According to ML-r²SCAN, orthorhombic Pd2CaSi (301) [Pnma, #62] has an electron work function of 3.7 eV.

According to ML-r2SCAN+rVV10, triclinic Al4NbTaAs2O16 [P-1, #2] has an electron band mass of 1.7 mₑ.